Machine-learning estimates, not calculations

formula	functional	remark	work of separation [J/m²]
tetragonal HgCdTe2(112) [zincblende (110)]/orthorhombic YFeO3(100) interface	estimated r2SCAN+rVV10	-	0.65
Pm-3n V3Si(110) on P6/mmm ScB2(10-11)	estimated r2SCAN+rVV10	-	3.85
1T'-MoTe2(001)/orthorhombic NiSi(011) interface	estimated r2SCAN+rVV10	-	0.76
P6322 Ni3N(0001) on P-3m1 ThCu2P2(0001)	estimated r2SCAN+rVV10	this method failed a lab check: work of separation	2.79
monoclinic ZrTe3(10-1)/cubic LiCl(100) interface	estimated r2SCAN+rVV10	this method failed a lab check: work of separation	0.25
L12 NbRh3(100)/monoclinic NbAs2(20-1) interface	estimated r2SCAN+rVV10	-	3.54
NaTaO3(010) covered by K(110)	estimated r2SCAN+rVV10	this method failed a lab check: a work of adhesion's change between two substrates	0.7
orthorhombic Cu3Sn(021)/rhombohedral Ni3Se2(10-11) interface	estimated r2SCAN+rVV10	-	1.18
wurtz-kesterite Ag2ZnSiS4(010)/hexagonal TlInS2(0001) interface	estimated r2SCAN+rVV10	-	0.35
tetragonal K2PtCl4(111)/hexagonal GaN(10-10) interface	estimated r2SCAN+rVV10	-	0.46
cubic YH2(110)/monoclinic Ta2Te3(20-1) interface	estimated r2SCAN+rVV10	-	1.24
cubic Nb3Pt(100)/cubic Mo3Ge(100) interface	estimated r2SCAN+rVV10	-	5.34